Estimates from a network trained on simulations for possibly hypothetical materials (not first-principles results)

Crystal, Space group, Case, Method, Remark, Result
Al₈In₃LuP₁₂, P1, -, ML-DFT (r2SCAN), -, electron effective mass 0.55 m_e
Bi₂NiSe₅Sr, Pnma, -, ML-DFT (r2SCAN), -, hole mass 1.78 m_e
As₂₁Au₂Pd₃₆, I-4m2, "neutral arsenic vacancy, As-rich", ML-r2SCAN+rVV10, -, formation energy 1.19 eV
"junction between Ga₀.₈₇₅In₀.₁₂₅Sb and Al₀.₅In₀.₅As, pseudomorphic on In₀.₂₁₅Ga₀.₇₈₅As(001)", -, -, ML-HSE06+SOC, this method failed a lab check, electron barrier from the first layer into the second -0.11 eV
amorphous Hf0.6Mg0.4O1.6 on Ge7Sn, -, -, ML-r2SCAN with hybrid band edges, a learned potential made the glass; this method failed a lab check, electron barrier 3.28 eV
Ge₄₅Se₄₂Si₁₃ glass, -, -, ML-r2SCAN+rVV10, a learned potential made the glass, Young's modulus 38.8 GPa
Al₈B₂CaHg₂Os₂, P4/nmm, -, ML-DFT (r2SCAN), -, estimated band gap 0.00 eV
amorphous Sc38La27Sb24Ta11 oxide, -, -, an ML model of a learned potential, -, density 5.28 g/cm³
FePt₅Ru₄, P2/m, -, ML-DFT (r2SCAN), -, shear modulus 125 GPa
In₈Rb₃S₆Sb₆Ti₃, P1, -, ML-DFT (r2SCAN), -, bulk modulus 27.6 GPa
IrNb₅Ru₄, P4/mmm, -, ML-DFT (r2SCAN), -, shear modulus 70 GPa
amorphous Sn75Sb10Ga10Zn5 oxide, -, -, ML-r2SCAN with HSE06's shift, a learned potential made the glass; this method failed a lab check, estimated Tauc gap 2.26 eV
NiO₆V₂, P-31m, -, ML-r2SCAN+U, -, hole mass 2.44 m_e
AgNb₃O₁₂Th₂, C2/c, -, ML-DFT (r2SCAN), -, mean lattice thermal conductivity with one isotope of each element at 300 K by the Boltzmann equation in r2SCAN 1.59 W/(m K)
GaO₄V, Cmcm, -, "ML-HSE06, on the structure from r2SCAN", -, electronic permittivity 3.84
Ga₁₁Te₈₀Zr₉ glass, -, -, ML-r2SCAN+rVV10, a learned potential made the glass, Young's modulus 22.0 GPa
HLaTe, P-6m2, -, ML-DFT (r2SCAN), -, hole mass 0.57 m_e
PbPd₆Y₁₂, Im-3, (211) facet, ML-DFT (r2SCAN), -, work function 3.19 eV
Ga₃La₂Nb₃Y, R-3m, (0001) facet, ML-r2SCAN+rVV10, -, work function 2.58 eV
HgBe2Se3, P2221, interstitial Be, ML-hybrid DFT (HSE06), further charges may be stable, transition level above valence band (+1/0) 1.93 eV
"junction between In₀.₁₂₅Ga₀.₈₇₅As₀.₆₈₇₅P₀.₃₁₂₅ and Al₀.₅₆₂₅Ga₀.₄₃₇₅As₀.₈₁₂₅Sb₀.₁₈₇₅, pseudomorphic on AlAs₀.₂₅P₀.₇₅(001)", -, -, ML-HSE06+SOC, this method failed a lab check, electron barrier from the first layer into the second -0.15 eV
P₂Ru₂S, P2₁/c, -, ML-hybrid DFT (HSE06), -, estimated band gap 0.23 eV
Ta₆S(100)/Si(111) interface, -, -, ML-r2SCAN+rVV10, this method failed a lab check, work of separation 3.60 J/m²
tantalum containing dissolved lithium at 600 kelvin, -, -, ML-DFT (r2SCAN), -, free energy of segregation to grain boundaries -0.89 eV
Cs3Nb2VSb2O12, Cc, -, ML-DFT (r2SCAN), -, shear modulus 30.0 GPa
WMnCoNi, Amm2, -, ML-DFT (r2SCAN), -, bulk modulus 209 GPa
bilayer Hf5AlI2, -, -, ML-r2SCAN+rVV10, this method failed a lab check, work of separation 0.387 J/m²
B₃W₃Zr₂, P2₁/m, "neutral zirconium vacancy, Zr-rich", ML-DFT (r2SCAN), -, formation energy 4.71 eV
AcNbO₆Ra₂, P4₂/nmc, -, ML-hybrid DFT (HSE06), -, electronic permittivity 4.14
amorphous Ba66Ta34 oxide, -, -, ML-r2SCAN+rVV10, a learned potential made the glass, density 6.23 g/cm³
Cd₃Ga₃Ge₂S₇Sb₃, P-1, "substitutional aluminum impurity at the antimony site, in the growth limit that most favours this defect", ML-r2SCAN+rVV10 with HSE06 band edges, further charges may be stable, formation energy with Fermi level in mid gap 2.52 eV
PbTmZr₂, Cmcm, -, ML-DFT (r2SCAN), -, plasma frequency 2.37 eV